# Estimates from a network trained on simulations for materials that may not exist

ML-r2SCAN with HSE06's shift run on melt-quenched amorphous BaO (remark: a learned potential made the glass; this method failed a lab check) finished: predicted Tauc-plot optical bandgap = 3.4 eV
ML-r2SCAN with HSE06's shift run on melt-quenched amorphous 64.1HfO2–25.4ZrO2–10.5Al2O3 (mol%) (remark: a learned potential made the glass; this method failed a lab check) finished: predicted Tauc-plot optical bandgap = 5.4 eV
ML-r2SCAN with HSE06's shift run on melt-quenched amorphous Ge34Sb14Sn7In45 (remark: a learned potential made the glass; this method failed a lab check) finished: predicted Tauc-plot optical bandgap = 0.3 eV
ML-r2SCAN with HSE06's shift run on melt-quenched amorphous 63.9Al2O3-24.6HfO2-11.5ZrO2 (mol%) (remark: a learned potential made the glass; this method failed a lab check) finished: predicted Tauc-plot optical bandgap = 5.8 eV
ML-r2SCAN with HSE06's shift run on amorphous Ta38Sr23Si22Ge17 oxide (remark: a learned potential made the glass; this method failed a lab check) finished: predicted Tauc-plot optical bandgap = 5.2 eV
ML-r2SCAN with HSE06's shift run on amorphous P23Ga56Te21 (remark: a learned potential made the glass; this method failed a lab check) finished: predicted Tauc-plot optical bandgap = 1.0 eV
ML-r2SCAN with HSE06's shift run on melt-quenched amorphous As14Ge22Se64 (remark: a learned potential made the glass; this method failed a lab check) finished: predicted Tauc-plot optical bandgap = 1.7 eV
ML-r2SCAN with HSE06's shift run on melt-quenched amorphous MgO (remark: a learned potential made the glass; this method failed a lab check) finished: predicted Tauc-plot optical bandgap = 4.2 eV
ML-r2SCAN with HSE06's shift run on melt-quenched amorphous 44.8B2O3–50.7SiO2–4.5Ga2O3 (mol%) (remark: a learned potential made the glass; this method failed a lab check) finished: predicted Tauc-plot optical bandgap = 7.3 eV
ML-r2SCAN with HSE06's shift run on melt-quenched amorphous As3Se78Te19 (remark: a learned potential made the glass; this method failed a lab check) finished: predicted Tauc-plot optical bandgap = 1.0 eV
ML-r2SCAN with HSE06's shift run on amorphous Ge50Sb12S20Se18 (remark: a learned potential made the glass; this method failed a lab check) finished: predicted Tauc-plot optical bandgap = 0.6 eV
ML-r2SCAN with HSE06's shift run on amorphous La85Ti15 oxide (remark: a learned potential made the glass; this method failed a lab check) finished: predicted Tauc-plot optical bandgap = 4.7 eV